compound	theory	remark	modulus of elasticity [GPa]
glassy Te-Si-Ge-Sb (18 at.% Si, 14 at.% Ge and 8 at.% Sb, balance Te)	ML-r2SCAN+rVV10	a learned potential made the glass	19.9
amorphous Si53Zn36In11 oxide	ML-r2SCAN+rVV10	a learned potential made the glass	75
glassy As-S-P-Ga (21 at.% S, 12 at.% P and 6 at.% Ga, balance As)	ML-r2SCAN+rVV10	a learned potential made the glass	31.5
glassy Ti-Te-Se-As (21 at.% Te, 15 at.% Se and 12 at.% As, balance Ti)	ML-r2SCAN+rVV10	a learned potential made the glass	68
glassy SiBON (28.4 at.% Si, 7.6 at.% B, 55.7 at.% O and 8.3 at.% N)	ML-r2SCAN+rVV10	a learned potential made the glass	70
glassy bismuth magnesium aluminum oxide (Bi0.76Mg0.16Al0.08O1.42)	ML-r2SCAN+rVV10	a learned potential made the glass	49.5
glassy C:H (38 at.% H, ρ = 1.738 g/cm³)	ML-r2SCAN+rVV10	a learned potential made the glass	102
amorphous W8Te70S22	ML-r2SCAN+rVV10	a learned potential made the glass	19.6
glassy hafnium aluminum titanium oxide (Al/(Hf+Al+Ti) = 0.28, Ti/(Hf+Al+Ti) = 0.12)	ML-r2SCAN+rVV10	a learned potential made the glass	150
glassy hafnium aluminum zirconium oxide (Hf0.79Al0.18Zr0.03O1.91)	ML-r2SCAN+rVV10	a learned potential made the glass	153
non-crystalline W-Cu (18 at.% Cu, balance W)	ML-r2SCAN meta-GGA	a learned potential made the glass; the modulus is about 15% above a fully relaxed glass's	203
glassy SiSrLaON (26.5 at.% Si, 6.8 at.% Sr, 4.6 at.% La, 52.8 at.% O and 9.3 at.% N)	ML-r2SCAN+rVV10	a learned potential made the glass	81
glassy zirconium titanium hafnium yttrium oxide (Ti/(Zr+Ti+Hf+Y) = 0.28, Hf/(Zr+Ti+Hf+Y) = 0.21, Y/(Zr+Ti+Hf+Y) = 0.2)	ML-r2SCAN+rVV10	a learned potential made the glass	132
glassy tantalum indium gallium oxide (In/(Ta+In+Ga) = 0.33, Ga/(Ta+In+Ga) = 0.17)	ML-r2SCAN+rVV10	a learned potential made the glass	99
glassy Te-Ge-As (38 at.% Ge and 4 at.% As, balance Te)	ML-r2SCAN+rVV10	a learned potential made the glass	24.7
glassy Te-As-Sb (6 at.% As and 3 at.% Sb, balance Te)	ML-r2SCAN+rVV10	a learned potential made the glass	19.2
amorphous Nb71B29 oxide	ML-r2SCAN+rVV10	a learned potential made the glass	59
glassy zirconium tantalum oxide (Zr0.82Ta0.18O2.09)	ML-r2SCAN+rVV10	a learned potential made the glass	132
glassy Ge-Ba-Se (37 at.% Ba and 23 at.% Se, balance Ge)	ML-r2SCAN+rVV10	a learned potential made the glass	33.0
non-crystalline Fe-P-B-Co (27 at.% P, 11 at.% B and 7 at.% Co, balance Fe)	ML-r2SCAN meta-GGA	a learned potential made the glass; the modulus is about 15% above a fully relaxed glass's	161
non-crystalline Fe-B-Co (22 at.% B and 5 at.% Co, balance Fe)	ML-r2SCAN meta-GGA	a learned potential made the glass; the modulus is about 15% above a fully relaxed glass's	182
glassy Te-S-Si-Ge (19 at.% S, 7 at.% Si and 6 at.% Ge, balance Te)	ML-r2SCAN+rVV10	a learned potential made the glass	18.1
glassy silicon bismuth oxide (Si0.81Bi0.19O1.905)	ML-r2SCAN+rVV10	a learned potential made the glass	57
glassy SiAlCaON (17.9 at.% Si, 17.1 at.% Al, 5.7 at.% Ca, 43.2 at.% O and 16 at.% N)	ML-r2SCAN+rVV10	a learned potential made the glass	128
amorphous Hf37B28Al23Zr12 oxide	ML-r2SCAN+rVV10	a learned potential made the glass	123
glassy niobium tantalum hafnium oxide (Ta/(Nb+Ta+Hf) = 0.25, Hf/(Nb+Ta+Hf) = 0.21)	ML-r2SCAN+rVV10	a learned potential made the glass	82
glassy titanium lead phosphorus oxide (Pb/(Ti+Pb+P) = 0.39, P/(Ti+Pb+P) = 0.19)	ML-r2SCAN+rVV10	a learned potential made the glass	51.0
glassy Se-Ge-Te (25 at.% Ge and 19 at.% Te, balance Se)	ML-r2SCAN+rVV10	a learned potential made the glass	15.2
amorphous In45Cr40Zn15 oxide	ML-r2SCAN+rVV10	a learned potential made the glass	77
glassy C-Sn-O (23 at.% Sn and 7 at.% O, balance C, ρ = 2.133 g/cm³)	ML-r2SCAN+rVV10	a learned potential made the glass	120
amorphous La94Co6 oxynitride with 66% N	ML-r2SCAN+rVV10	a learned potential made the glass	63
amorphous Fe56B35C9	ML-r2SCAN meta-GGA	a learned potential made the glass; the modulus is about 15% above a fully relaxed glass's	228